Machine-learning estimates, not calculations

1. tetragonal HfSiS (001) on cubic ScAl₃ (100): ML-estimated r²SCAN+rVV10 work of separation 1.14 J/m²
2. zinc-blende AgI (110) on TiO₂ (112) (I4₁/amd): ML-estimated r²SCAN+rVV10 work of separation 0.27 J/m²